Machine-learning estimates, not calculations

{"formula": "Fm-3m Rh(100) on Fm-3m Pd(100)", "xc": "ML-estimated r²SCAN+rVV10", "interfacial work of separation [J/m2]": 5.1}
{"formula": "P2_12_12_1 BeO2H2(011) with a P6/mmm LaGa2(10-12) overlayer", "xc": "ML-estimated r²SCAN+rVV10", "remark": "this method failed a lab check: work of separation", "interfacial work of separation [J/m2]": 0.9}
{"formula": "Fm-3m Xe(110) on P-3m1 BaMg2Bi2(0001)", "xc": "ML-estimated r²SCAN+rVV10", "interfacial work of separation [J/m2]": 0.2}
{"formula": "R-3 La4Ti3O12(01-12) with an I4/mmm In(001) overlayer", "xc": "ML-estimated r²SCAN+rVV10", "remark": "this method failed a lab check: work of separation", "interfacial work of separation [J/m2]": 0.7}
{"formula": "P6_3/mmc Ru(0001) with a Pm-3m NbRh3(110) overlayer", "xc": "ML-estimated r²SCAN+rVV10", "interfacial work of separation [J/m2]": 4.6}
{"formula": "Pm-3n V3Ge(100) with an Im-3m Nb(100) overlayer", "xc": "ML-estimated r²SCAN+rVV10", "interfacial work of separation [J/m2]": 4.6}
{"formula": "Fm-3m Cu(111) with an I4/mcm Co2B(101) overlayer", "xc": "ML-estimated r²SCAN+rVV10", "interfacial work of separation [J/m2]": 3.5}
{"formula": "Co(0001) bonded to GaN(11−20) (wurtzite type)", "xc": "ML-estimated r²SCAN+rVV10", "remark": "this method failed its lab check", "interfacial work of separation [J/m2]": 2.4}
{"formula": "I4/mmm NbGa3(112) with a P-31m Ta2N(10-10) overlayer", "xc": "ML-estimated r²SCAN+rVV10", "interfacial work of separation [J/m2]": 3.6}
{"formula": "P6_3/mmc InGaO3(11-20) with a P6_3/mmc Zr(0001) overlayer", "xc": "ML-estimated r²SCAN+rVV10", "remark": "this method failed a lab check: work of separation", "interfacial work of separation [J/m2]": 3.9}
{"formula": "P2_1/m ZrTe3(001) with a Pm-3m ScPt3(100) overlayer", "xc": "ML-estimated r²SCAN+rVV10", "interfacial work of separation [J/m2]": 1.9}
{"formula": "Pnma ZrPtGe(100) with a Fm-3m Cu(100) overlayer", "xc": "ML-estimated r²SCAN+rVV10", "interfacial work of separation [J/m2]": 3.4}